Estimated by a model fitted to DFT

At the ML-HSE06 level, O replacing an As atom next to a Cu interstitial in zinc-blende GaAs (remark: shallow levels aren't counted) shows a +2/0 thermodynamic level (from VBM) of 0.43 eV.
According to surrogate HSE06, a nearest-neighbor pair of a Li_i interstitial and an extra, interstitial iron atom in molybdenite (MoS2) (P63/mmc) (remark: shallow levels aren't counted) has a E(+3/+2) − E_VBM of 0.08 eV.
According to ML-HSE06, the Se_O-N_i pair in tetragonal SrTiO3 (I4/mcm) (remark: shallow levels aren't counted) has a E(+3/+2) − E_VBM of 1.34 eV.
At the surrogate HSE06 level, a complex of substitutional Be on the Hf sublattice and W on the Hf site in monoclinic HfO2 (remark: shallow levels aren't counted) shows a +2/0 level, VBM-referenced of 0.95 eV.
At the surrogate HSE06 level, one Be atom in an interstitial position directly beside the F_i defect in bixbyite In2O3 (remark: shallow levels aren't counted) shows a (+2/+1) level measured from the valence band maximum of 0.1 eV.
According to ML-predicted HSE06, B on N's site next to interstitial Co in bulk hexagonal BN (remark: shallow levels aren't counted) has a 0/-1 thermodynamic level (from VBM) of 4.09 eV.
At the ML-estimated HSE06 level, Y occupying one Si site paired with Cd substituting for Hf at nearest-neighbour distance in hafnon, HfSiO4 (remark: shallow levels aren't counted) shows a -2/-3 level, VBM-referenced of 2.21 eV.
At the ML-estimated HSE06 level, Re on Ga's site next to Si on N's site in hexagonal GaN (remark: shallow levels aren't counted) shows a (0/-1) level measured from the valence band maximum of 3.06 eV.
According to ML-estimated HSE06, a Na interstitial beside a vacant Si site in α-quartz SiO2 (remark: shallow levels aren't counted) has a -2/-3 charge-state transition energy above the VBM of 4.96 eV.
According to ML-estimated HSE06, the Be_C-Mn_C complex in C (Fd-3m) (remark: shallow levels aren't counted) has a transition level above valence band (+1/0) of 2.11 eV.
According to surrogate HSE06, Ge on Si's site next to Li on Si's site in 4H-SiC (remark: shallow levels aren't counted) has a location of ε(-2/-3) above the valence band edge of 1.91 eV.
According to ML-estimated HSE06, Cl on O's site next to interstitial Ni in rock-salt MgO (remark: shallow levels aren't counted) has a E(0/-1) − E_VBM of 6.52 eV.